1. ZrNi3–Ge(111) interface: ML-r²SCAN with HSE06 band edges (remark: this method failed a lab check) barrier height Φ_Bn 0.49 eV
2. VRh3–c-BN(110) interface: ML-r²SCAN with HSE06 band edges (remark: this method failed a lab check) barrier height Φ_Bn 3.12 eV